Rough figures, taken from calculations and perturbed at random.

The entry for Si in place of Al, Ga or In at the interface of In0.5Al0.5P on In0.5Ga0.5P(001) (1.55×10¹⁴ per cm²) records the approximate r²SCAN energy at the In site in bulk In₀.₅Ga₀.₅P relative to the main interface site as 0.00 eV.
Approximate r²SCAN puts the energy at the Ga site in bulk GaAs relative to the main interface site for boron substituted for gallium or indium at the interface between In₀.₂₅Ga₀.₇₅As and the GaAs(001) substrate (1.56×10¹⁴ cm⁻²) at about 0.11 eV.
For S incorporated on Ge or Si sites at the boundary between the Si₀.₅Ge₀.₅ layer and the underlying Si(111) (1.95×10¹⁴ cm⁻²) (remark: the alloy is an ordered stand-in), the energy change on moving the impurity from the main interface site to a substitutional site in the first silicon atomic layer expected from approximate r²SCAN is 0.13 eV.
Within approximate r²SCAN, the energy at the Al site in bulk Al₀.₅Ga₀.₅As relative to the main interface site for scandium substituted for aluminum or gallium at the interface between Al₀.₅Ga₀.₅As and the GaAs(001) substrate (1.56×10¹⁴ cm⁻²) comes to 0.1 eV.
The predicted relative energy when substituting for Si in the bulk-like region of Si (main interface site = 0) for Pb incorporated on Ge or Si sites at the boundary between the Si₀.₅Ge₀.₅ layer and the underlying Si(111) (1.95×10¹⁴ cm⁻²) (remark: the alloy is an ordered stand-in), using approximate r²SCAN, is about 0.04 eV.
Our approximate r²SCAN estimate of the energy with respect to the main interfacial site when replacing gallium in the first atomic layer of Al₀.₅Ga₀.₅As for tin substituted for aluminum or gallium at the interface between Al₀.₅Ga₀.₅As and the GaAs(001) substrate (1.56×10¹⁴ cm⁻²) is about -0.02 eV.
In the case of Ge in place of Al, Ga or In at the interface of In0.5Al0.5As on In0.5Ga0.5As(001) (1.44×10¹⁴ per cm²), the energy at the In site in bulk In₀.₅Al₀.₅As relative to the main interface site from approximate r²SCAN is 0.05 eV.
The approximate r²SCAN result for the relative energy when substituting for Si in the bulk-like region of Si (main interface site = 0) of S incorporated on Ge or Si sites at the boundary between the Si₀.₇₅Ge₀.₂₅ layer and the underlying Si(001) (1.69×10¹⁴ cm⁻²) (remark: the alloy is an ordered stand-in) is about 0.01 eV.
Applied to Te in place of Ge or Si at the interface of Si0.5Ge0.5 on Ge(001) (1.55×10¹⁴ per cm²) (remark: the alloy is an ordered stand-in), approximate r²SCAN gives the substitutional impurity energy in the third atomic plane of germanium, referenced to the principal interface site as 0.19 eV.
Property: ΔE vs. main interface site (Ga site, GaSb atomic layer 8); system: Ge in place of Ga at the interface of InAs on GaSb(001) (1.33×10¹⁴ per cm²); approximate r²SCAN value: 0.0 eV.
Within approximate r²SCAN, the energy change on moving the impurity from the main interface site to a substitutional site in the first silicon atomic layer for C incorporated on Ge or Si sites at the boundary between the Si₀.₅Ge₀.₅ layer and the underlying Si(001) (1.69×10¹⁴ cm⁻²) (remark: the alloy is an ordered stand-in) comes to about 0.07 eV.
The approximate r²SCAN functional places the energy change on moving the impurity from the main interface site to a substitutional site in the first silicon atomic layer for Se incorporated on Ge or Si sites at the boundary between the Si₀.₅Ge₀.₅ layer and the underlying Si(110) (1.19×10¹⁴ cm⁻²) (remark: the alloy is an ordered stand-in) at 0.13 eV.
With the approximate HSE06 functional, the energy change on moving from the main interface site to an interstitial site in the interior of Si₀.₅Ge₀.₅ for an interstitial H atom at the Si₀.₅Ge₀.₅-on-Ge(001) interface (1.55×10¹⁴ cm⁻²) (remark: the alloy is an ordered stand-in) works out to -0.06 eV.
We consider an interstitial Na atom at the GaP-on-Si(001) interface (1.69×10¹⁴ cm⁻²), for which the approximate r²SCAN interstitial energy in the silicon interior with respect to the main interface site is about 0.07 eV.
Within the approximate r²SCAN approximation, the energy for Ga-site substitution in the seventh GaAs atomic plane with respect to the main interfacial site for cadmium substituted for gallium or indium at the interface between In₀.₂₅Ga₀.₇₅As and the GaAs(001) substrate (1.56×10¹⁴ cm⁻²) takes the value about 0.2 eV.
If you need the interstitial energy in the germanium interior with respect to the main interface site for an interstitial O atom at the GaAs-on-Ge(110) interface (1.46×10¹⁴ cm⁻²), approximate r²SCAN gives 0.17 eV.
For As in place of P at the interface of In0.5Al0.5P on In0.5Ga0.5P(001) (1.55×10¹⁴ per cm²), we find the approximate r²SCAN energy on the P site in the third In₀.₅Ga₀.₅P atomic layer relative to the main interface site to be 0.0 eV.
Property: energy with respect to the main interfacial site when substituting for nitrogen in the fourth atomic layer of GaN; system: Sb in place of N at the interface of Al0.25Ga0.75N on GaN(0001) (2.85×10¹⁴ per cm²); approximate r²SCAN value: about 0.0 eV.
